Estimated by a model fitted to DFT

With surrogate HSE06, we obtain for a vanadium interstitial complexed with a zirconium substitutional on hafnium in o-hafnia (Pca2$_{1}$) a pair binding energy (positive means attraction) for Zr$_{Hf}$[-] + vanadium$_{i}$[2-] → (Zr$_{Hf}$–vanadium$_{i}$)[3-] of 0.27 eV.